Formula & Space group & Method & Remark & Result \\
\hline
KSc$_2$(SeO$_4$)$_2$F$_3$ & No. 60 & ML-r2SCAN & - & effective mass of holes 9.9 m_e \\
Mg2HgZn2Se5 & C2 & ML-r2SCAN+rVV10 & - & K$_0$ 57 GPa \\
rubidium aluminum selenide (Rb$_3$AlSe$_3$) & No. 12 & ML-r2SCAN+rVV10 & - & r2SCAN-BTE orientationally averaged lattice thermal conductivity at room temperature in the isotopically pure limit 0.47 W/(m·K) \\
BAs(001)/La$_3$In interface & - & ML-r2SCAN & - & interfacial energy per unit area (γ$_{int}$) -1.52 J/m² \\
P6$_3$/mmc C(0001)/I-42d MgGeAs$_2$(001) junction & - & ML-r2SCAN+rVV10 & this method failed a lab check & work of separation per unit area 0.22 J/m² \\
ordered Cs$_{0.875}$Li$_{0.125}$Ga & No. 15 & ML-r2SCAN+rVV10 & - & E$_{form}$ -0.21 eV/atom \\
Ir-Rh compound Ir$_4$Rh$_3$ & No. 139 & ML-r2SCAN, from the Fermi surface & - & mean plasma frequency 8.43 eV \\
Tl in Ir at 600 K & - & ML-r2SCAN & - & grain-boundary segregation free energy ΔG$_{seg}$ -1.14 eV \\